formula, symmetry, case, theory, remark, result
amorphous Hf₀.₄La₀.₃₁Y₀.₁₇Si₀.₁₂O₁.₇₆, -, -, ML-r²SCAN, a learned potential made the glass, static dielectric constant ε0 19.1
Co₃LiSn₃Ge₃Te₆, #160, temperature: 300, ML-r²SCAN, -, "isotopically pure average lattice thermal conductivity at 300 K (r2SCAN, BTE) 1.91 W m-1 K-1"
YAlF₆(010) surface, #11, -, ML-r²SCAN, -, ionisation energy 9.73 eV
KTa₀.₅Nb₀.₅O₃/CaSnO₃ heterojunction grown on GdScO₃(001), -, -, an ML model of a dielectric-dependent hybrid with spin–orbit coupling, this method failed a lab check, valence-band edge of KTa₀.₅Nb₀.₅O₃ above that of CaSnO₃ 0.69 eV
ML ZrS₂ supported on Ag (110), -, -, ML-r2SCAN+rVV10 with HSE06 band edges, this method failed a lab check, electron barrier height 0.29 eV
In₀.₅Al₀.₅P/Al₀.₅₆₂₅Ga₀.₄₃₇₅As heterojunction grown on GaAs₀.₃₁₂₅P₀.₆₈₇₅(001), -, -, ML-HSE06 with spin–orbit coupling, this method failed a lab check, conduction-band edge of Al₀.₅₆₂₅Ga₀.₄₃₇₅As above that of In₀.₅Al₀.₅P 0.18 eV
monolayer GaSe on WSi2(110), -, -, ML-r2SCAN+rVV10, -, Wad (unrelaxed) 0.61 J/m²
LaHfAsO6, P312, "La migration by the vacancy mechanism, charge: 2, path: the easiest", ML-r2SCAN on a learned potential's paths, -, Em 2.56 eV